Estimates, from a fitted model

Columns: ML-estimated fundamental gap [eV]; ML-estimated thermal conductivity [W/(m K)]; ML-estimated Debye temperature Θ_D [K]; ML-estimated formation enthalpy [eV/atom]
Li0.5Zn0.7Ge1.3Ga0.5N3 is 3.3 11.6 590 -0.49
Ba$_{2}$InSbSe$_{4.99}$Te$_{0.01}$ is 1.9 0.57 190 -1.30
K$_{2}$NaI$_{3}$ [Pnma, #62] is 5.5 0.94 140 -1.62
Bi$_{2}$S$_{0.3}$Te$_{2.7}$ is 0.22 1.04 160 -0.17
CaNbAlO$_{5}$ [P2$_{1}$/c, #14] is 4.0 2.74 540 -3.23
La$_{1.8}$Pr$_{0.2}$Ga$_{0.33}$SbS$_{5}$ is 1.8 0.80 260 -1.65
Cs$_{2}$ZnGe$_{0.75}$Sn$_{2.25}$Se$_{8}$ is 2.1 0.58 160 -0.77
LaS$_{0.2}$Te$_{0.8}$O is 1.3 2.34 260 -2.72